1. HfO2 with a Sn3Re overlayer: ML-r²SCAN (remark: a learned potential made the glass; this method failed a lab check) effective workfunction Φ_eff 4.26 eV
2. Al2O3 with an AgOs overlayer: ML-r²SCAN (remark: a learned potential made the glass; this method failed a lab check) effective workfunction Φ_eff 4.08 eV
3. HfO2 with a crystalline BeCr overlayer, interfacial oxygen 2 nm⁻²: ML-r²SCAN (remark: a learned potential made the glass; this method failed a lab check) effective workfunction Φ_eff 4.01 eV
4. crystalline Ta3ZrN4 on amorphous ZrO2: ML-r²SCAN (remark: a learned potential made the glass; this method failed a lab check) effective workfunction Φ_eff 4.26 eV
5. SiO2 with a BeSi3 overlayer: ML-r²SCAN (remark: a learned potential made the glass; this method failed a lab check) effective workfunction Φ_eff 3.95 eV
6. HfSiO4 with an AuBa overlayer: ML-r²SCAN (remark: a learned potential made the glass; this method failed a lab check) effective workfunction Φ_eff 3.64 eV
7. SiO2 with a CoSr overlayer: ML-r²SCAN (remark: a learned potential made the glass; this method failed a lab check) effective workfunction Φ_eff 2.87 eV
8. SiO2 with a Tl3Zr overlayer: ML-r²SCAN (remark: a learned potential made the glass; this method failed a lab check) effective workfunction Φ_eff 3.81 eV